Estimates, from a fitted model

Columns: ML-estimated mean atomic volume [Å³]; ML-estimated formation enthalpy [eV atom⁻¹]; ML-estimated bulk modulus K [GPa]
ScRbK₂F₆ 17.9 -3.58 34.5
LiNaH₂C₂O₄ 10.7 -1.35 25.9
FeSm₇Se₈O₄ 21 -2.52 83
Ag₄BH₄F₂ 12.3 -0.52 38.1
FeKPFO₄ 13.4 -2.43 59
K₁₇ScAs₄Cl₂O₃ 30 -1.17 19.6
PbFeBr₄ 30 -0.86 19.0
NbS₁.₆Br₀.₄ 21 -1.25 46.7
Mg₈TePd₄ 19.1 -0.59 71
FeSbPt 18.4 -0.31 130
Cmcm Ba9Sn4 44 -0.65 20.8
AsCsH₂O₃ 16.4 -1.42 17.4
Co₂Mg₂As₂O₇ 12.5 -1.91 77
Mn2Al4C5O18 12.0 -2.31 97
Ce₀.₉Sm₀.₁O₁.₈₅ 13.6 -3.80 192
NdSBrO₃ 17.8 -2.39 45.0